# A fitted model's guesses for known or invented materials (not calculations)

ScPaGe2O8 (space group I-4m2); ML-DFT (r2SCAN); mean phonon frequency: 382 cm-1
Mg2SBr2 (space group R-3m); ML-r2SCAN+rVV10; mean phonon frequency: 182 cm-1